Within ML-r2SCAN shifted to the HSE06 gap+SOC, CsKNa2I4 (P2/m) is found to have a long-wavelength index of refraction of 1.8.